Values estimated by a neural network for known or invented materials (not calculations)

ML-DFT (r2SCAN) gives the (001) surface of TiHgAg₂Te₄ (I4̄2m) a surface energy σ of 0.2 J m⁻².